Estimates for ideal, clean interfaces

Compound; Functional; Remark; Interfacial work of separation [J/m2]
ZrSi (210)/Cu (111) interface; ML-estimated r2SCAN+rVV10; this method has passed no lab check, and failed one on pairs that react; 2.85
Cmcm BaPd(010) on Pm-3m HfRu(110); ML-estimated r2SCAN+rVV10; -; 1.94
monoclinic Ga2O3 (100)/cubic Li2S (110) junction; ML-estimated r2SCAN+rVV10; -; 0.79
bcc Li (100)/hexagonal Cr2AlC (0001) junction; ML-estimated r2SCAN+rVV10; -; 2.19
Fm-3m Th(111) on R-3m KLaO2(0001); ML-estimated r2SCAN+rVV10; this method failed a lab check: work of separation; 0.28
Rh(001) on Sr2TiO4(001) (K2NiF4 structure); ML-estimated r2SCAN+rVV10; this method failed a lab check: a work of adhesion's change between two substrates; 1.26
orthorhombic ScAlN2 (010) [wurtzite (10-10)]/rhombohedral CsGeI3 (11-20) junction; ML-estimated r2SCAN+rVV10; -; 1.36
Fm-3m Al(100) on Fm-3m NdSb(100); ML-estimated r2SCAN+rVV10; -; 1.2
Pbcn W2C(010) on P-3m1 PdTe2(0001); ML-estimated r2SCAN+rVV10; -; 2.44
bcc V (100)/SiO2 (100) [P41212] junction; ML-estimated r2SCAN+rVV10; this method failed a lab check: work of separation; 2.74
cubic YB6 (110)/hexagonal Hf5Ge3 (10-10) junction; ML-estimated r2SCAN+rVV10; -; 4.71
fcc Pd (111)/fcc Au (110) junction; ML-estimated r2SCAN+rVV10; -; 2.87